# Surrogate-model predictions for real and hypothetical materials

Ta-terminated TaN(10−11) (tungsten carbide structure)/Cd(0001) interface
functional: ML-r²SCAN+rVV10
remark: this method failed a lab check
ideal work of separation (W_sep): 2.47 J/m2